Estimates, from a fitted model

Columns: ML-estimated bandgap [electron-volts]; ML-estimated bulk modulus [GPa]; ML-estimated coefficient of thermal conductivity [W m⁻¹ K⁻¹]; ML-estimated volume per atom V₀ [Å³]
Ce3Si2BrO8: 3.58, 120, 2.55, 14.55
Rb0.4Na0.6Br (rubidium sodium bromide): 6.77, 17, 1.38, 32.2
RbMnAl2As4: 0.83, 36, 2.73, 24.7
Sn2Li17Sb3Se20: 1.68, 30, 0.94, 22.4
I4cm Ti3.95Ca0.05N2O5: 2.08, 220, 4.33, 10.26
Zn0.8SnCd0.2Cu2S4: 1.47, 70, 3.35, 20.3
SrSe3H10CrN5: 1.99, 22, 1.52, 12.34
S0.06NiF0.94: 2.24, 110, 6.9, 10.93
FeGa2.5Al0.5 intermetallic: 0.35, 100, 4.01, 15.69
MgSr2WS6 (magnesium strontium tungsten sulfide): 1.70, 60, 1.15, 22.2
Nb2LiPS10: 1.70, 23, 1.76, 22.5
K2Ga3AgSe6 (potassium gallium silver selenide): 1.94, 28, 0.71, 27.3
ZnAl4Sb4S: 1.43, 58, 6.0, 27.1
Li0.1Zn0.9Ge1.8Ga0.2N3: 3.18, 160, 13.6, 11.93
CsZr0.9W1.1O6 (cesium zirconium tungsten oxide): 3.67, 79, 1.91, 16.57
BiMgClO2: 3.69, 49, 2.07, 17.30